Surrogate-model predictions

Formula	Space group	System	Functional	Result
molybdenite (MoS2)	P63/mmc	complex formed by Ta substituting for Mo and a Na interstitial defect	ML-estimated hybrid DFT (HSE06)	pair binding energy ((Ta_{Mo}-Na_{i})^{0} formed from Ta_{Mo}^{-1} + Na_{i}^{+1}, positive = bound) 0.38 eV
HfO2 (hafnium oxide)	Pca21	complex formed by Ag substituting for Hf and a Na interstitial defect	ML-hybrid DFT (HSE06)	pair binding energy ((Ag_{Hf}-Na_{i})^{+2} formed from Ag_{Hf}^{+1} + Na_{i}^{+1}, positive = bound) 0.28 eV
tetragonal O2Zr	P42/nmc	In diffusing interstitially, q=+3	ML-estimated hybrid DFT (HSE06)	migration barrier 2.09 eV
BN	P63/mmc	Cu migration by the interstitial mechanism, hexagonal, charge +2	ML-DFT (r2SCAN)	migration barrier 0.33 eV